These notes report only estimates from a machine-learned model of what the named methods would give, not calculations or measurements. Some random noise has been added.

ML-estimated r2SCAN predicts the segregation energy (negative when the best interface site is more stable than a site inside the semiconductor) for a substitutional B atom at the interface of Ga (α-gallium) on Si(111) (remark: an idealized interface) to be -0.28 eV.
Within ML-estimated HSE06, the binding energy (positive if they attract) (between neutral defects) for a defect pair of fluorine in an interstitial position and a substitutional rhenium impurity in silicon comes to 0.54 eV.
Density functional theory with ML-estimated r²SCAN+rVV10 puts the relaxed work of separation (impurity left on the energetically preferred surface) for the Pb(001)/β-YF3-type YF3(001) junction incorporating Mn impurities at 1.4e15 cm⁻² (remark: this method failed a lab check: a work of adhesion's change between two substrates) at 0.8 J/m^2.
The binding energy (positive if they attract) (between neutral defects) that ML-estimated HSE06 assigns to a defect pair of germanium-site scandium and a silicon monovacancy in zinc-blende Si₀.₅Ge₀.₅ (ordered alloy) is about 2.7 eV.
Based on ML-estimated r2SCAN, the energy of segregation (dopant at the optimal interface site minus dopant in the semiconductor) for S at a site normally held by Si placed at the YSi (CrB type)-on-SiGe(110) interface (remark: an idealized interface) is estimated at -2.38 eV.
ML-estimated r²SCAN+rVV10 | NiAl(110) bonded to CuAl2-type Ni2B(112) with B impurities at 3.5e14 cm⁻² in between (remark: this method has passed no lab check, and failed one on pairs that react) | relaxed work of separation (impurity left on the energetically preferred surface) | 3.60 J/m^2
Going by ML-estimated HSE06, the Eb for neutral pair from neutral constituents (energy released on pairing) for Sr on Zr's site next to interstitial Al in HfZrO4 (Pc, an ordered alloy) should be about 6.1 eV.
ML-estimated HSE06 predicts the binding energy (neutral pair from neutral constituents, positive = bound) for the lithium-oxygen pair (Li_W–Oᵢ) in 2H-tungsten(IV) selenide to be about 0.9 eV.
Question: For Zn on La's site next to interstitial Pd in hexagonal La2O3 (P-3m1), what is the binding energy (positive if they attract) (between neutral defects) in ML-estimated HSE06? Answer: about 4.3 eV.
